Surrogate-model predictions

1. wurtzite ZnO, Hf_Zn-Ni_i complex: ML-predicted HSE06 binding energy of the +3 complex -1.15 eV
2. h-BN (P63/mmc), Al on B's site next to interstitial Mn: ML-predicted HSE06 (remark: shallow levels aren't counted) +1/0 ionization level above the VBM 3.03 eV
3. alpha-quartz SiO2 (P3221), first-neighbour pair formed by a vacancy left by a missing Si atom and the Mg_Si substitutional defect: ML-estimated HSE06 (remark: shallow levels aren't counted) transition level below conduction band (+1/0) 6.73 eV
4. zinc-blende InP, -4 state of substitutional Cd on the In sublattice diffusing with a In vacancy: ML-r2SCAN migration barrier 1.84 eV
5. wurtzite AlN (P6_3mc), vanadium interstitial neighboring a vacancy on the Al sublattice: ML-estimated HSE (remark: shallow levels aren't counted) (0/-1) thermodynamic transition level above the valence band edge 3.51 eV
6. α-Al2O3, nearest-neighbour pair of one P atom in place of a host Al atom and P substituting for O: ML-HSE06 (remark: shallow levels aren't counted) ε(+5/+3) − E_V 1.26 eV
7. Y3Al5O12 (Ia-3d), C interstitial in the +4 charge state, garnet: ML-estimated r2SCAN migration barrier 1.44 eV
8. zinc-blende SiGe, single N interstitial immediately neighbouring a vacant Ge site, an ordered alloy: ML-HSE06 (remark: shallow levels aren't counted) E(0/-1) − E_VBM 0.45 eV
9. baddeleyite-type HfO2, complex of lanthanum replacing a hafnium atom and a Mn_i interstitial: ML-predicted HSE06 (remark: shallow levels aren't counted) +1/0 charge-state transition energy above the VBM 2.97 eV
10. BAs (F-43m), migration of interstitial Be, zinc-blende, charge +2: ML-estimated r2SCAN long-range migration barrier 1.11 eV
11. zinc-blende AlAs, Ag on Al's site next to Te on As's site: ML-predicted HSE06 binding energy of the complex formed via Ag_Al(-2) + Te_As(+1) → Ag_Al–Te_As(-1) 1.02 eV
12. Si, complex formed by the sodium interstitial and the vanadium interstitial: ML-predicted HSE06 E_b (neutral defects, > 0 is attractive) 0.57 eV
13. anatase TiO2, Cu at a site normally held by Ti directly beside the O monovacancy: ML-HSE06 (remark: shallow levels aren't counted) E(+1/0) − E_VBM 1.59 eV
14. ZrO2, interstitial Na [+1], tetragonal: estimated HSE06 migration barrier 1.94 eV
15. 2H-MoS2 (P63/mmc), B_Mo substitution next to a Ga_Mo substitution: ML-predicted HSE06 binding energy (attraction positive) for B_Mo(-1) + Ga_Mo(-1) → B_Mo–Ga_Mo(-2) 0.3 eV
16. orthorhombic NiSi, Ge_Ni + V_Ni complex: surrogate r2SCAN hopping barrier for long-range diffusion 2.3 eV